K (110) bonded to rock salt-structured BaO (110); ML-r2SCAN+rVV10 (remark: this method failed a lab check); work of separation: 0.5 J/m²
melt-quenched amorphous Lu62Mg11Sb27; ML-r2SCAN+rVV10 (remark: a learned potential made the glass); Young's modulus: 66 GPa
LiInTeS [I212121]; ML-GW (G0W0@r2SCAN); predicted band gap: 3.0 eV
(11-23)-oriented ordered CoSe0.5S0.5 surface [#194]; ML-GGA-PBEsol; surface energy: 0.8 J/m²
amorphous Sn57Ga28Ta9Hf6 oxide; ML-r2SCAN with HSE06's shift (remark: a learned potential made the glass; this method failed a lab check); predicted Tauc gap: 3.0 eV
Ra4BiAsO [#107], for T = 300 K; ML-r2SCAN+rVV10; isotopically pure lattice thermal conductivity: 0.8 W/(m K)
(0001)-oriented Li6PtPbS7 surface [#164]; ML-r²SCAN; ionization potential: 5.1 eV
(0 0 1)-oriented FrCr5Te8 surface [#12]; ML-r2SCAN+rVV10; surface energy: 0.4 J/m²
Al13CoPt2 [#2]; ML-r²SCAN; bulk modulus: 113 GPa
(0 0 1)-oriented Y6RuIn3 surface [#11]; ML-RPBE; adsorption energy of C by RPBE: 1.6 eV
monolayer Bi2Se3 contacted by Bi (0001); ML-r2SCAN+rVV10 with HSE06 band edges (remark: this method failed a lab check); electron barrier: -0.8 eV
MoSb3P5 [#11]; ML-r2SCAN+rVV10; predicted band gap: 0.0 eV
amorphous Mg72Al22Y6 oxynitride with 27% N; ML-HSE (remark: a learned potential made the glass); predicted gap with tail states: 3.2 eV
BiTlSe2 [P4/mmm], (001) surface; ML-r2SCAN+rVV10; work function: 4.0 eV
glassy Ge34Sb38Se14S14; ML-r2SCAN+rVV10 (remark: a learned potential made the glass); formation energy: 0.0 eV/atom
glassy (Al2O3)0.75(In2O3)0.17(Y2O3)0.08; ML-r2SCAN+rVV10 (remark: a learned potential made the glass); density: 4.1 g/cm³
laurionite-type Sr(OH)I, sulfur dopant on an oxygen site (S_O); ML-r2SCAN+rVV10 with HSE06 band edges (remark: further charges may be stable); transition level above valence band (+1/0): 0.9 eV
(0 1 0)-oriented Zr5Si2Ga2 surface [#64]; ML-RPBE; adsorption energy of O by RPBE: -2.3 eV
K3Rb2I3Br2 [I-4m2]; ML-r2SCAN+rVV10 (remark: without LO-TO splitting); highest zone-center phonon frequency: 135 cm⁻¹
Ru7Sn30 [#1]; ML-HSE06+D3; predicted band gap: 0.0 eV
La5AgBi3 [P63/mcm]; ML-r2SCAN+rVV10; formation energy: -0.9 eV per atom
CaU2O4 [Pbcm], O vacancy; ML-r2SCAN with HSE06 band edges (remark: further charges may be stable); transition level above valence band (0/-1): 1.3 eV
Cs2RbVO4 [P21/m]; ML-DD-r2SCANH with spin-orbit coupling; predicted band gap: 7.3 eV
amorphous Fe59Sr30B11 oxynitride with 59% N; ML-r²SCAN (remark: a learned potential made the glass); static dielectric constant: 14
monolayer MoTe2 contacted by Tl (0001); ML-r2SCAN+rVV10; unrelaxed work of separation: 0.5 J/m²
(5 0 1)-oriented ThAl12Fe6Si4Te8Mo8 surface [#21]; ML-r²SCAN; work function: 4.3 eV
CdTa2O6 [P-31m]; ML-r2SCANh; static dielectric constant: 22
YZr3N4 [#11]; ML-r²SCAN; predicted band gap: 0.0 eV
fcc Pd, V in dilute solid solution; ML-r²SCAN; heat of solution from its element: -1.5 eV
GaScAs2 [P-4m2], As vacancy; ML-r2SCAN with HSE06 band edges (remark: further charges may be stable); transition level above valence band (0/-1): 1.1 eV
PbHf0.75Zr0.25O3/PbGe0.5Zr0.5O3 heterojunction, (001) orientation, at the in-plane lattice constant of NdGaO3; an ML model of a dielectric-dependent hybrid+SOC (remark: this method failed a lab check); electron barrier from the first layer into the second: 0.0 eV
Zr3Sc8Al4C2N4 [#74]; ML-r²SCAN; bulk modulus: 131 GPa